Values estimated by a neural network for materials that may not exist.

V5MoZn2 [I4mm] | ML-r²SCAN | bulk modulus: 153 GPa